- ZnMn3O(PO4)3 (space group P2_1/m, #11): ML-hybrid DFT (HSE06) estimated energy gap 2.3 eV
- Sn2MnO3Cl (space group P4/m): ML-hybrid DFT (HSE06) estimated energy gap 2.1 eV
- LiO (lithium peroxide) (space group P6_3/mmc, #194): ML-DD-r²SCANH with spin-orbit coupling estimated energy gap 6.8 eV
- SrBF5 (space group P21): ML-hybrid DFT (HSE06) estimated energy gap 10.0 eV
- ordered LiI0.8Cl0.2 (space group R3m, #160): ML-hybrid DFT (HSE06) estimated energy gap 5.0 eV
- Sr4ThWN6 (strontium thorium tungsten nitride) (space group I4_1/amd, #141): ML-hybrid DFT (HSE06) estimated energy gap 2.1 eV
- BaZrGeO5 (space group Fdd2): ML-GW (G0W0 from r²SCAN) estimated energy gap 6.3 eV
- Mn2S3 (manganese(III) sulfide) (space group R-3, #148): ML-hybrid DFT (HSE06) estimated energy gap 0.0 eV